ML estimates for real and hypothetical materials:

ML-DFT (r2SCAN) run on PbPdTe(210) surface [P213] finished: work function = 4.42 eV